According to ML-r²SCAN+rVV10, a neutral missing Se atom in BiAsSe₃ (P2₁/m, #11) (Se-rich) has a defect formation enthalpy ΔH_f of 1.25 eV. At the ML-r²SCAN+rVV10 level, a neutral missing S atom in InCrS₃ (R3m, #160) (S-rich) shows a defect formation enthalpy ΔH_f of 2.20 eV. At the ML-r²SCAN level, a neutral missing In atom in InRhZrMg (F4̄3m, #216) (In-rich) shows a defect formation enthalpy ΔH_f of 1.72 eV. According to ML-r²SCAN, a neutral Hf vacancy in HfMo2Nb2Cr12Os2 (C2/m) (Hf-rich) has a defect formation enthalpy ΔH_f of 4.00 eV.